Estimated by a model fitted to DFT

| Compound | Space group | System | Theory | Remark | Result |
|---|---|---|---|---|---|
| zircon-type hafnium silicate | - | Sc_Si–Mg_Hf complex | estimated HSE06 | shallow levels aren't counted | transition level ε(−2/−3) measured down from the CBM 5.24 eV |
| hafnium oxide | P2_1/c, no. 14 | interstitial N (N_i) diffusion, monoclinic, q = +3 | estimated r2SCAN | - | migration barrier 1.86 eV |
| indium oxide | Ia-3, no. 206 | Fe–vacancy pair moving on the In sublattice, bixbyite, q = +2 | ML-predicted HSE06 | - | migration barrier 2.63 eV |
| corundum (alumina) | - | F_O–Ca_Al complex | surrogate HSE06 | - | pair binding energy (energy cost of separating the pair) for (Ca_Al-F_O)^{0} formed from Ca_Al^{-1} + F_O^{+1} 0.96 eV |